Approximate values: calculated results with some random noise added.

Method: approximate r2SCAN (VASP, on a learned potential's structure, cutoff ev: 450, grain ang: 16, mesh ang: 48, relaxed ang: 10); property: grain boundary segregation energy per defect; structure: the Ir Σ11(113) grain boundary with H at interstitial site 1; value: -0.81 eV.
In the approximate r2SCAN (Ansatz, relaxing) description of Ru (20-21) GB with O_i (site 1) + B_i (site 3) + O_Ru (loose site), the grain boundary segregation energy per defect is about -1.46 eV.
What does approximate LDA (VASP, on a learned potential's structure, mesh ang: 40) give for the grain boundary segregation energy per defect of the Ru (11-22) GB with interstitial S (site 1) and a host vacancy (tight site)? -1.97 eV.
The entry for the Ir Σ5(210) GB with interstitial P (site 1) and interstitial B (site 2) in a 2× supercell records the approximate LDA (VASP, on a learned potential's structure) grain boundary segregation energy per defect as -1.54 eV.
Approximate r2SCAN | the S-doped Σ13(510) Mo grain boundary (interstitial positions 1 and 2 both occupied) | grain boundary segregation energy per defect | about -2.69 eV
Result for a Σ13(510) grain boundary in copper with sulfur segregated to interstitial site 1, approximate r2SCAN level, grain boundary segregation energy per defect: -0.81 eV.
Within approximate r2SCAN, the grain boundary segregation energy per defect for a Σ5(310) grain boundary in Rh with C in hole 1 comes to about -0.34 eV.
Q: What is the approximate r2SCAN grain boundary segregation energy per defect for a Σ3(112) grain boundary in Cu with O at interstitial site 1? A: about -1.18 eV.
The approximate r2SCAN value of the grain boundary segregation energy per defect for a (10-11) grain boundary in Ru with O at interstitial site 1, in a 3-fold supercell is -0.8 eV.
The approximate r2SCAN (Ansatz, on a learned potential's structure, cutoff ev: 650, mesh ang: 48) value of the grain boundary segregation energy per defect for the Mo Σ3(112) grain boundary with O substituted at the loose site (2× supercell) is about -0.4 eV.
Density functional theory with approximate r2SCAN (Ansatz, on a learned potential's structure, cutoff ev: 700, mesh ang: 32) puts the grain boundary segregation energy per defect for a Σ11(332) copper grain boundary with carbon occupying interstice 1 and oxygen replacing the host atom at the spacious site at about -1.33 eV.
